Surrogate-model predictions

{"formula": "Fd-3m LaNi2(100) on P-421c Pd4Se(001)", "xc": "estimated r2SCAN+rVV10", "work of separation W_sep [J/m^2]": 4.2}
{"formula": "orthorhombic CoB(210)/orthorhombic ZnSb(100)", "xc": "estimated r2SCAN+rVV10", "remark": "this method failed a lab check: work of separation", "work of separation W_sep [J/m^2]": 1.9}
{"formula": "orthorhombic Cr₃C₂(001)/hexagonal SrPd₅(10-10)", "xc": "estimated r2SCAN+rVV10", "work of separation W_sep [J/m^2]": 4.1}
{"formula": "Co(0001) on In2O3(0001) (corundum structure)", "xc": "estimated r2SCAN+rVV10", "remark": "this method failed a lab check: a work of adhesion's change between two substrates", "work of separation W_sep [J/m^2]": 1.3}
{"formula": "hexagonal ZnS(0001)A [4H polytype]/rhombohedral Ca₂AsI(0001)", "xc": "estimated r2SCAN+rVV10", "work of separation W_sep [J/m^2]": 0.7}
{"formula": "Fm-3m ThO2(111) on Fm-3m Na2S(111)", "xc": "estimated r2SCAN+rVV10", "work of separation W_sep [J/m^2]": 0.3}
{"formula": "CsCl-type ErMg(110)/cubic CdSe(110)", "xc": "estimated r2SCAN+rVV10", "remark": "this method failed a lab check: work of separation", "work of separation W_sep [J/m^2]": 1.8}
{"formula": "P-AuBr(001)/tetragonal Ba₂CaWO₆(110)", "xc": "estimated r2SCAN+rVV10", "work of separation W_sep [J/m^2]": 0.4}
{"formula": "face-centered cubic Th(100)/orthorhombic GeAsSe(001)", "xc": "estimated r2SCAN+rVV10", "remark": "this method failed a lab check: work of separation", "work of separation W_sep [J/m^2]": 2.5}
{"formula": "body-centered cubic Nb(110)/Pu2C3-type Y₂C₃(110)", "xc": "estimated r2SCAN+rVV10", "work of separation W_sep [J/m^2]": 3.1}
{"formula": "hexagonal AuSn(10-10)/rock-salt NbN(100)", "xc": "estimated r2SCAN+rVV10", "work of separation W_sep [J/m^2]": 1.1}
{"formula": "orthorhombic SiSe₂(010)/orthorhombic AgCu₂PS₄(010)", "xc": "estimated r2SCAN+rVV10", "work of separation W_sep [J/m^2]": 0.2}
{"formula": "CsCl-type YAg(100)/orthorhombic Pd₃Te₂(010)", "xc": "estimated r2SCAN+rVV10", "work of separation W_sep [J/m^2]": 3.5}
{"formula": "cubic PtAl(110)/tetragonal SnO₂(110)", "xc": "estimated r2SCAN+rVV10", "remark": "this method failed a lab check: work of separation", "work of separation W_sep [J/m^2]": 2}
{"formula": "hexagonal WC(10-10)/orthorhombic LaAsTe(100)", "xc": "estimated r2SCAN+rVV10", "remark": "this method failed a lab check: work of separation", "work of separation W_sep [J/m^2]": 1.2}
{"formula": "hexagonal MgB₂(10-11)/cubic InSb(110)", "xc": "estimated r2SCAN+rVV10", "remark": "this method failed a lab check: work of separation", "work of separation W_sep [J/m^2]": 1}
{"formula": "cubic Laves phase LuIr₂(111)/orthorhombic SnS(100)", "xc": "estimated r2SCAN+rVV10", "remark": "this method failed a lab check: work of separation", "work of separation W_sep [J/m^2]": 1.8}
{"formula": "orthorhombic Ti₆Ge₅(011)/trigonal MgCl₂(0001)", "xc": "estimated r2SCAN+rVV10", "remark": "this method failed a lab check: work of separation", "work of separation W_sep [J/m^2]": 0.2}
{"formula": "orthorhombic SrSn(010)/cubic Nb₃Ge(110)", "xc": "estimated r2SCAN+rVV10", "work of separation W_sep [J/m^2]": 1.5}
{"formula": "Cmcm SrSn(001) on P63/mmc Zr(10-11)", "xc": "estimated r2SCAN+rVV10", "work of separation W_sep [J/m^2]": 1.9}
{"formula": "P21/c La2SiO5(100) on I41/a SrZnF4(112)", "xc": "estimated r2SCAN+rVV10", "work of separation W_sep [J/m^2]": 1.4}
{"formula": "body-centered cubic Ta(100)/hexagonal AlB₂(10-12)", "xc": "estimated r2SCAN+rVV10", "work of separation W_sep [J/m^2]": 4.3}
{"formula": "Fm-3m NdSe(100) on Fm-3m AgBr(100)", "xc": "estimated r2SCAN+rVV10", "remark": "this method failed a lab check: work of separation", "work of separation W_sep [J/m^2]": 1.2}
{"formula": "cubic CoAl₂O₄(100)/matlockite-type NdOCl(001)", "xc": "estimated r2SCAN+rVV10", "work of separation W_sep [J/m^2]": 1.5}